The ML-estimated χ of CH6NSiF3 is usually quoted as 2.36 electron volts.